Surrogate-model predictions

formula & functional & remark & interfacial work of separation [J/m2] \\
\hline
monoclinic barium bismuthate (010) covered by hexagonal niobium digermanide (10$\bar{1}$0) & ML-estimated r²SCAN+rVV10 & this method failed a lab check: work of separation & 2.8 \\
tetragonal bismuth oxychloride (001) covered by cubic magnesium aluminate (100) & ML-estimated r²SCAN+rVV10 & - & 0.8 \\
cubic palladium(100) covered by hexagonal hafnium diboride (10$\bar{1}$1) & ML-estimated r²SCAN+rVV10 & - & 4.4 \\
hexagonal zirconium monotelluride (10$\bar{1}$0) covered by cubic rhodium(100) & ML-estimated r²SCAN+rVV10 & - & 2.5 \\
cubic iridium(110) covered by rhombohedral Pd$_{20}$Te$_7$(11$\bar{2}$0) & ML-estimated r²SCAN+rVV10 & - & 3.7 \\
rhombohedral RbTmS$_2$(0001) covered by rhombohedral TlErS$_2$(0001) & ML-estimated r²SCAN+rVV10 & - & 0.8 \\
trigonal BaMg$_2$Sb$_2$(10$\bar{1}$1) covered by orthorhombic platinum digermanide (010) & ML-estimated r²SCAN+rVV10 & this method failed a lab check: work of separation & 0.9 \\
Pm-3m SrMg(100) on P63/mmc InGaO3(11-20) & ML-estimated r²SCAN+rVV10 & this method failed a lab check: work of separation & 3.2 \\
cubic Sc$_4$C$_3$(110) covered by cubic palladium diarsenide (100) & ML-estimated r²SCAN+rVV10 & this method failed a lab check: work of separation & 2.8 \\
lanthanum(111)/FeB-structured zirconium monosilicide (210) interface & ML-estimated r²SCAN+rVV10 & this method has passed no lab check, and failed one on pairs that react & 2.3 \\
monoclinic Lu$_2$WO$_6$(100) covered by orthorhombic cadmium diphosphide (100) & ML-estimated r²SCAN+rVV10 & - & 0.9 \\
cubic TaRuSb(110) covered by tetragonal PdHg(111) & ML-estimated r²SCAN+rVV10 & this method failed a lab check: work of separation & 2.7 \\
titanium(0001)/CrB-structured yttrium monosilicide (111) interface & ML-estimated r²SCAN+rVV10 & this method has passed no lab check, and failed one on pairs that react & 2.9 \\
hexagonal yttrium disilicide (10$\bar{1}$0) covered by trigonal ditantalum nitride (10$\bar{1}$0) & ML-estimated r²SCAN+rVV10 & - & 3 \\
P63/mmc Hf(0001) on P63/mmc Al5C3N(0001) & ML-estimated r²SCAN+rVV10 & this method failed a lab check: work of separation & 3.3 \\
P6/mmm HfB2(0001) on Fm-3m Rh2P(111) & ML-estimated r²SCAN+rVV10 & - & 4.2 \\
cubic HfRu(100) covered by orthorhombic copper monotelluride (001) & ML-estimated r²SCAN+rVV10 & - & 2.3 \\
cubic zirconium dodecaboride (110) covered by hexagonal tungsten carbide (10$\bar{1}$0) & ML-estimated r²SCAN+rVV10 & - & 4.2 \\
orthorhombic lanthanum lutetium oxide (001) covered by orthorhombic strontium pyrotantalate (010) & ML-estimated r²SCAN+rVV10 & - & 1.4 \\
cubic TbMg(110) covered by tetragonal MnGa(001) & ML-estimated r²SCAN+rVV10 & - & 2.6 \\
cubic platinum(111) covered by cubic trinickel silicide (110) & ML-estimated r²SCAN+rVV10 & - & 4.5 \\
lead(111)/orthorhombic perovskite-structured yttrium orthoaluminate (010) interface & ML-estimated r²SCAN+rVV10 & this method failed a lab check: a work of adhesion's change between two substrates & 1.1 \\
tetragonal TaRu(110) covered by hexagonal tungsten mononitride (0001) & ML-estimated r²SCAN+rVV10 & - & 6.1 \\
tetragonal calcium peroxide (001) covered by cubic trivanadium silicide (100) & ML-estimated r²SCAN+rVV10 & this method failed a lab check: work of separation & 8 \\
Cu(001) on TaN-ended TaN(10−11) (tungsten carbide structure) & ML-estimated r²SCAN+rVV10 & this method has passed no lab check, and failed one on pairs that react & 2.8 \\
tetragonal barium orthoplumbate (110) covered by cubic LaCd(110) & ML-estimated r²SCAN+rVV10 & this method failed a lab check: work of separation & 3.4 \\
hexagonal Ti$_2$GaN(0001) covered by hexagonal titanium silicon carbide (0001) & ML-estimated r²SCAN+rVV10 & - & 6 \\
tetragonal copper aluminum disulfide (110) covered by rhombohedral bismuth(0001) & ML-estimated r²SCAN+rVV10 & this method failed a lab check: work of separation & 0.3 \\
orthorhombic SrNbO$_3$(101) covered by orthorhombic SRO(010) & ML-estimated r²SCAN+rVV10 & - & 4.1 \\
cubic cesium(100) covered by cubic scandium monoselenide (100) & ML-estimated r²SCAN+rVV10 & - & 0.4 \\
cubic rhodium silicide (111) covered by hexagonal beryllium(0001) & ML-estimated r²SCAN+rVV10 & - & 3.6 \\
rhombohedral RbLuSe$_2$(0001) covered by trigonal bismuth phosphate (0001) & ML-estimated r²SCAN+rVV10 & - & 0.6 \\